Estimates, from a fitted model

Columns: ML-estimated bandgap [eV]; ML-estimated heat of formation [eV/atom]
Pb<sub>2.98</sub>Ba<sub>0.02</sub>MgTa<sub>2</sub>O<sub>9</sub> | 3.72 -2.4
Ga<sub>1.9</sub>In<sub>0.1</sub>HgSe<sub>4</sub> | 1.91 -0.61
LaLiSe2 | 2.56 -2.0
Sn<sub>0.84</sub>Co<sub>0.16</sub>S<sub>2</sub> | 1.67 -0.48
Sm<sub>2</sub>Ge<sub>0.3</sub>Sn<sub>1.7</sub>O<sub>7</sub> | 4.65 -2.9
AlS | 2.64 -1.2
Cs2GeSe4Zn | 2.46 -1.0
SrMg<sub>2</sub>FeP<sub>2.96</sub>V<sub>0.04</sub>O<sub>12</sub> | 2.71 -2.8